| compound | functional | remark | result |
|---|---|---|---|
| amorphous Si₀.₆₇Zr₀.₂₄Ca₀.₀₉O₀.₈₇₇N₀.₆₈₉ | ML-r2SCAN+rVV10 | a learned potential made the glass | per-atom formation energy -2.27 eV per atom |
| hexagonal zinc oxide (0001)B covered by cubic Ni₃Ge (100), coincidence cell 2 | ML-r2SCAN+rVV10 with HSE06 band edges | this method failed a lab check | ΦBn 0.20 eV |
| SiGe (001) covered by ZrRu₂ | ML-r2SCAN with HSE06 band edges | this method failed a lab check | ΦBn 0.55 eV |
| TcZr/amorphous hafnium oxide stack, with 7 O/nm² at the interface | ML-DFT (r2SCAN) | a learned potential made the glass; this method failed a lab check | eWF 3.79 eV |